# ML estimates for materials that may not exist (not calculations)

Formula  Space group  Case  Method  Remark  Result
BiPS3 bilayer  -  -  ML-r2SCAN+rVV10  this method failed a lab check  work of separation 0.249 J/m²
monoclinic NaY18TaN18  C2/m  (51-2) surface  ML-DFT-r2SCAN  -  work function 1.77 eV
monoclinic TmMoO4F  C2/m  point defect H_i  ML-DFT-HSE06  further charges may be stable; 4f levels left out  transition level above valence band (+1/0) 3.85 eV
trigonal La3Ti2Nb2Ni2Sn3  P3m1  -  ML-DFT-r2SCAN  -  formation energy -0.43 eV per atom
rhombohedral Y5InS4  R-3m  (01-12) surface  ML-RPBE  -  adsorption energy of N by RPBE -0.78 eV
interface of In0.6875Ga0.3125As0.5625P0.4375 with In0.3125Al0.6875As0.9375P0.0625 (substrate: InAs(110))  -  -  ML-HSE06+SOC  this method failed a lab check  hole barrier from the first layer into the second 0.11 eV
monoclinic LaSb3S6  P2_1/m  point defect V_La×, lanthanum-rich environment  ML-r2SCAN+rVV10  -  formation energy 7.92 eV
orthorhombic ordered PbZr0.2Ti0.8O3  Cmm2  point defect N_O, under the most favorable growth conditions for the defect  ML-r2SCAN with HSE06 band edges  further charges may be stable  formation energy with Fermi level in mid gap 2.56 eV
trigonal MoPd6Bi4La4  P3m1  (0001) surface  an ML model of the study of adsorption in HSE06 (starting from r2SCAN's structures)  -  adsorption energy of O by HSE06 -1.08 eV
TiNbSn2Sb2  P4mm  Ti migration by the vacancy mechanism, path: the easiest  ML-r2SCAN on a learned potential's paths  -  migration barrier 2.15 eV
a-(SnO2)0.456(SiO2)0.433(In2O3)0.111  -  -  ML-r2SCAN+rVV10  a learned potential made the glass  formation energy -2.19 eV/atom
a-(Al2O3)0.287(SiO2)0.529(Na2O)0.184  -  -  ML-r2SCAN+rVV10  a learned potential made the glass  density 2.48 g/cm³